Estimated by a model fitted to DFT

Within surrogate HSE06, a vacancy of O next to interstitial Be in sinoite (Si2N2O) (remark: shallow levels aren't counted) is found to have a depth of the -1/-2 level below the CBM of 0.6 eV.

C(O) diffusing via V(O) [+2] in SiO2 (α-quartz) was studied in ML-estimated r2SCAN, where its migration energy equals 3.78 eV.

Interstitial Sb diffusion in CaF2 (Fm-3m) (fluorite-type, charge +1) was studied in surrogate r2SCAN, where its migration energy equals 1.15 eV.

Within ML-predicted HSE06, the Na_Hf-Si_Hf complex in Hf0.5Zr0.5O2 in hafnia's polar orthorhombic form, with Hf and Zr in alternate (001) planes (remark: shallow levels aren't counted) is found to have a depth of the -1/-3 level below the CBM of 3.77 eV.